In place of calculations or measurements, all entries below give a machine-learned model's estimate of what the named method would yield. Some random noise has been added.

Evaluating the neutral-pair binding energy (positive when the pair is more stable than its separate neutral parts) for monolayer molybdenum ditelluride containing vanadium at a site normally held by Te and an added Li atom on top of the layer as nearest neighbours with ML-predicted HSE06 gives 1.4 eV.
Estimated binding energy (positive if they attract) (between neutral defects) for the Cu-Pd pair (Cu<sub>Ge</sub>–Pd<sub>Ge</sub>) in zinc-blende Si<sub>0.5</sub>Ge<sub>0.5</sub> (alloy in an ordered configuration) (ML-predicted HSE06): 0.4 eV.
The value we adopt for the ML-predicted r2SCAN segregation energy (dopant energy at the best interface site minus that inside the semiconductor) of Sc at an interstitial site at an interface site in the vanadium nitride/silicon(110) stack (remark: an idealized interface) is -1.3 eV.
Estimated binding energy (positive if they attract) (between neutral defects) for the Zr-C pair (Zr_Hf–C_i) in o-HfO2 (Pca21, orthorhombic) (ML-predicted HSE06): 0.67 eV.
ML-predicted HSE06 predicts the association energy (neutral pair from neutral constituents, positive means attraction) for the Pd_Hf-Mn_Hf associate in hafnon (HfSiO4) to be about 1.7 eV.
The ML-predicted HSE06 functional places the binding energy (positive if they attract) (between neutral defects) for a nearest-neighbor Se_O–Au_i pair in ceria (ceric oxide) (No. 225) at 0.64 eV.
Going by ML-predicted r2SCAN, the relaxed separation work (lower of the values for leaving the impurity on the film or on the substrate) for the CuAu(101)-on-Hf-terminated hafnium diboride (0001) interface carrying 7.8 F atoms per square nanometre (remark: not checked against measurements) should be 0.8 J m⁻².
For reference, the ML-predicted r2SCAN segregation energy (minimum dopant energy over interface sites minus its energy within the semiconductor) for the thallium/silicon(001) heterointerface hosting Al at a site normally held by Si (remark: an idealized interface) is -1.39 eV.
Applied to gold(111) on titanium monosilicide (001) with C at 10.6 atoms per nm² trapped beneath the film (remark: not checked against measurements), ML-predicted r2SCAN gives the relaxed work of separation (cost per unit area of detaching the film, with the impurity on the more favourable face) as 0.57 J m⁻².
System: Te substituting for Ge at the plane of contact between titanium nitride (rock salt) and germanium(110) (remark: an idealized interface); functional: ML-predicted r2SCAN; dopant segregation energy (best interface site relative to the semiconductor interior, negative if the interface is preferred): about -3.1 eV.
Going by ML-predicted HSE06, the binding energy of the complex (neutral defects, positive means attraction) for vanadium at an interstitial site paired with Zr at an interstitial site in 2H-tungsten disulfide (P6$_{3}$/mmc) should be 0.9 eV.
The ML-predicted r2SCAN relaxed separation work for titanium aluminide (101)/polar orthorhombic hafnia-type hafnium oxide (210) with 2.6e14 H atoms per square centimetre between film and substrate (remark: not checked against measurements) is 1.4 J m⁻².
Within the ML-predicted r2SCAN approximation, the segregation energy (dopant energy at the best interface site minus that inside the semiconductor) for a substitutional As atom at an interface site in the barium/silicon(001) stack (remark: an idealized interface) takes the value -1.1 eV.
Our ML-predicted HSE06 estimate of the association energy for neutral defects (energy cost of separating the pair) for Au on Al's site next to interstitial Mo in zinc-blende AlAs (F-43m) is 2.2 eV.
Question: For a tellurium vacancy neighboring selenium replacing tellurium in zinc telluride (ZnTe), what is the binding energy for neutral defects (energy released on pairing) in ML-predicted HSE06? Answer: 0.09 eV.
Within the ML-predicted HSE06 approximation, the pair binding energy (neutral defects, positive if bound) for platinum incorporated on the boron sublattice neighboring iron incorporated on the boron sublattice in cubic BAs takes the value 0.79 eV.
ML-predicted r2SCAN | the nickel antimonide/silicon(001) interface with Be on the Si sublattice (remark: an idealized interface) | segregation energy per atom (most stable interface position minus a position inside the semiconductor) | -2.0 eV
With ML-predicted r2SCAN, the relaxed adhesion energy (work per area to split the interface, minimized over which surface keeps the impurity) for an overlayer of niobium(110) on Ta-terminated ditantalum boride (001) with 6.0 atoms of B per square nanometre at the buried interface (remark: not checked against measurements) is about 4.38 J m⁻².
